Estimates for ideal, clean interfaces

According to ML-r²SCAN+rVV10, B2 TiTc(111)/cubic CoSi₂(111) has an ideal work of separation (W_sep) of 4.66 J/m2.
According to ML-r²SCAN+rVV10, cubic TbHg(100)/B2 VTc(111) has an ideal work of separation (W_sep) of 3.7 J/m2.